Estimates for ideal, clean interfaces

* La(111) on a MoB₂(101̄4) (rhombohedral MoB₂ type) substrate: estimated r²SCAN+rVV10 (remark: this method has passed no lab check, and failed one on pairs that react) work of separation 3.2 J/m²
* B2 HoHg(110)/orthorhombic Nb₃B₄(001): estimated r²SCAN+rVV10 work of separation 3.1 J/m²
* β-Mg₂Si(110)/cubic ZnS(110): estimated r²SCAN+rVV10 work of separation 0.8 J/m²
* tetragonal Sn(110)/orthorhombic Ca₂Sn(001): estimated r²SCAN+rVV10 (remark: this method failed a lab check: work of separation) work of separation 1.4 J/m²
* orthorhombic ZrPtGe(100)/tetragonal VNi₃(001): estimated r²SCAN+rVV10 work of separation 4 J/m²
* face-centered cubic Ni(111)/hexagonal Tc(101̄1): estimated r²SCAN+rVV10 work of separation 5.2 J/m²
* cubic YPd₃(110)/orthorhombic La₂TiO₅(001): estimated r²SCAN+rVV10 (remark: this method failed a lab check: work of separation) work of separation 2.1 J/m²
* Fm-3m ThGe(100) on Pm-3n W(100): estimated r²SCAN+rVV10 work of separation 3.5 J/m²
* cubic Mo₃Ge(100)/cubic Ag₂O(100): estimated r²SCAN+rVV10 (remark: this method failed a lab check: work of separation) work of separation 3.9 J/m²
* Re(0001) on a BaO(001) (rock salt type) substrate: estimated r²SCAN+rVV10 (remark: this method failed a lab check: a work of adhesion's change between two substrates) work of separation 1.2 J/m²
* trigonal ZrS₂(0001)/orthorhombic AlInN₂(110) [wurtzite (10-10)]: estimated r²SCAN+rVV10 work of separation 0.6 J/m²
* Zr(0001) on WB(110) (α-MoB structure): estimated r²SCAN+rVV10 (remark: this method has passed no lab check, and failed one on pairs that react) work of separation 4.6 J/m²